Machine-learning estimates, not calculations

Within ML-HSE06, K on Si's site next to interstitial Na in alpha-quartz SiO2 [P3221] is found to have a pair binding energy (K_Si(0) + Na_i(+1) → K_Si–Na_i(+1)) of 1.31 eV.

In on Cu's site next to interstitial H in cuprite Cu2O was studied in surrogate HSE06, where its binding energy, neutral complex from neutral partners equals 0.42 eV.

Ge on the Si sublattice immediately neighbouring P at a site normally held by Si in silicon was studied in ML-HSE06, where its binding energy (positive if they attract) (Fermi level at the conduction band's bottom) equals -0.01 eV.

Nitrogen at a silicon site paired with a tellurium atom occupying a carbon site in 4H-SiC was studied in estimated HSE06, where its pair binding energy (N_Si(+1) + Te_C(+2) → N_Si–Te_C(+3)) equals 0.02 eV.

A single Mn atom replacing Ga and the Si_Zn substitutional defect on neighbouring sites in crystalline InGaZnO4, with Ga and Zn ordered in rows was studied in ML-predicted HSE06, where its association energy for Mn_Ga(0) + Si_Zn(+2) → Mn_Ga–Si_Zn(+2) equals 0.12 eV.

The 1NN complex of F at an interstitial site with one La atom in place of a host W atom in 2H-WSe2 [P63/mmc] was studied in estimated HSE06, where its neutral complex dissociation energy equals 1.17 eV.

A complex of B substituting for Hf and F on the O site in monoclinic HfO2 [P21/c] was studied in ML-predicted HSE06, where its binding energy (positive if they attract) (between neutral defects) equals 5.4 eV.

The As_N-Y_Ga pair in hexagonal GaN was studied in ML-HSE06, where its binding energy in the neutral charge state equals -0.37 eV.